Estimated by a model fitted to DFT

Within ML-estimated r2SCAN+rVV10, a fcc Ag(110)/L12 HfIr3(110) stack is found to have a work of separation of 3.9 J/m².

an orthorhombic NiGe(001)/hexagonal BaAg5(11-21) stack was studied in ML-estimated r2SCAN+rVV10, where its work of separation equals 2 J/m².

a film of Pt3Sn(111) on fluorite-structured SrF2(111) was studied in ML-estimated r2SCAN+rVV10 (remark: this method failed a lab check: a work of adhesion's change between two substrates), where its work of separation equals 0.5 J/m².

Within ML-estimated r2SCAN+rVV10, a L21 Co2FeAl(110)/tetragonal BaTiO3(100) stack (remark: this method failed a lab check: work of separation) is found to have a work of separation of 1.6 J/m².